These calculated values have been blurred a little, so none is exact.

For the (Si_{Hf}–In_{Hf}) defect complex in m-hafnium oxide (remark: the host may rearrange around In_Hf–Si_Hf(+1)), the approximate PBE0 pair binding energy (energy cost of separating the pair) for In_{Hf}⁰ + Si_{Hf}⁺¹ → (In_{Hf}–Si_{Hf})⁺¹ is 0.80 eV.
With the approximate HSE06 hybrid DFT functional, the pair binding energy (energy cost of separating the pair) for neutral pair from neutral constituents for the (V_{N}–Be_{B}) defect complex in boron nitride (F-43m, #216) (remark: v_N can rearrange into a lower defect) works out to 6.5 eV.
Approximate HSE06 hybrid DFT E_m in the (0 0 1) plane for Sn migration by the interstitial mechanism in GeO2 (P42/mnm, rutile, charge +2) (remark: r2SCAN's barrier changed by -0.31 eV from the smaller supercell to the larger, so it may not be converged in the cell's size; In r2SCAN, at the highest saddle, a mostly filled level lies 0.25 eV above the host's conduction edge, so with that method's gap the defect may not hold this charge there): about 3.05 eV.
In the case of the (Li_{i}–Mg_{Ga}) defect complex in wurtzite gallium nitride, the pair binding energy (energy cost of separating the pair) for neutral pair from neutral constituents from approximate HSE06 hybrid DFT is about 2.95 eV.
The short answer is that the approximate r2SCAN+rVV10 with HSE06 band edges CBO (Mo0.75W0.25Se2 relative to WSe2) for W0.25Mo0.75Se2/WSe2 bilayer is about -0.38 eV.
The value we adopt for the approximate r2SCAN+rVV10 with HSE06 band edges p-SBH of Fe2O3 (0001) contacted by Cs (111) (remark: this method failed a lab check: a barrier's change between two metals on one substrate) is about 2.1 eV.
In the approximate HSE06 hybrid DFT description of the (S_{O}–Ag_{Zn}) defect complex in wurtzite zinc oxide (P63mc, #186) (remark: Ag_Zn–S_O(+5) can rearrange into a lower defect; Ag_Zn–S_O(+5) has rearranged away from the named sites; the host may rearrange around Ag_Zn–S_O(+5); Ag_Zn–S_O(+5) may not be converged), the (+3/+5) charge transition level above the VBM is about 0.42 eV.
For the (Ti_{Al}–Si_{Al}) defect complex in wurtzite aluminum nitride (P63mc, #186), approximate r2SCAN meta-GGA gives the lowest calculated energy vs. the NN pair (charge +2, separation 4.37 Å) as -0.33 eV.
If approximate r2SCAN meta-GGA is used for the (Sr_{Zr}–C_{O}) defect complex in monoclinic zirconia (P21/c, #14), the resulting lowest calculated energy vs. the NN pair (charge -4, separation 4.47 Å) is -0.68 eV.
Density functional theory with approximate r2SCAN+rVV10 puts the separation work for MgV2O6 (001) on Si (110) at about 0.9 J/m².
Result for the (Sn_{Hf}–In_{Hf}) defect complex in baddeleyite-type hafnium oxide, approximate r2SCAN meta-GGA level, lowest calculated energy vs. the NN pair (charge -1, separation 4.54 Å): about 0.21 eV.
Checked the approximate HSE06 hybrid DFT pair binding energy (energy cost of separating the pair) for V_{Ge}⁻² + V_{O}⁰ → (V_{Ge}–V_{O})⁻² for the (V_{O}–V_{Ge}) defect complex in hexagonal germanium dioxide (remark: v_Ge–v_O can rearrange into a lower defect; v_Ge can rearrange into a lower defect) and got about 3.12 eV.
This section concerns Si substituting for Al, Ga or In at the In0.5Al0.5P/In0.5Ga0.5P(001) interface (1.55×10¹⁴ cm⁻²), whose energy change on moving the impurity from the main interface site to the indium site in the eighth atomic layer of In0.5Ga0.5P in approximate r2SCAN meta-GGA is about 0.0 eV.
What does approximate HSE06 hybrid DFT give for the pair binding energy (energy cost of separating the pair) for E_F = E_v + E_g/2 of C on Si's site next to Mg on Si's site in α-quartz SiO2 (P3221) (remark: C_Si–Mg_Si can rearrange into a lower defect)? about 0.44 eV.
For TeO2 (101) contacted by Pd (111) (remark: this method failed a lab check: a barrier's change between two metals on one substrate), the approximate r2SCAN+rVV10 with HSE06 band edges n-SBH is about 2.1 eV.
